Approximate values: calculated results with some random noise added.

With approximate DFT (r2SCAN), the diffusion barrier in the (0 1 0) plane (upper limit) for Br migration by the interstitial mechanism in HfO2 (Pca21, polar orthorhombic, charge +1) is 1.40 eV.
Estimated upper-bound estimate of the three-dimensional migration energy barrier for B hopping between interstitial positions in monoclinic zirconium(IV) oxide (q=+3) (approximate DFT (r2SCAN)): 2.76 eV.
For a system consisting of Ag hopping between interstitial positions in β-gallium sesquioxide (q=+1), the approximate DFT (r2SCAN) diffusion barrier in the (2 0 -1) plane (upper limit) is 1.44 eV.
Note on Cr migration by the interstitial mechanism in HfO2 (Pca21, polar orthorhombic, charge +3, unpaired electrons: 3): diffusion barrier in the (0 1 0) plane (upper limit) with approximate DFT (r2SCAN) is about 3.82 eV.
Next is Zn hopping between interstitial positions in ordered zinc blende In0.5Ga0.5As (q=+2), where approximate DFT (r2SCAN) puts the upper-bound estimate of the three-dimensional migration energy barrier at 0.65 eV.
With approximate DFT (r2SCAN), the upper-bound estimate of the three-dimensional migration energy barrier for Pt hopping between interstitial positions in hexagonal lanthanum sesquioxide (q=+2) is 3.6 eV.
For the upper-bound estimate of the three-dimensional migration energy barrier of Hf hopping between interstitial positions in ordered crystalline indium gallium zinc oxide (q=+4) (remark: In r2SCAN a form with the displaced host atom further from the guest, or the host further rearranged, lies up to 0.9 eV below the lowest compact form), approximate DFT (r2SCAN) yields about 2.29 eV.
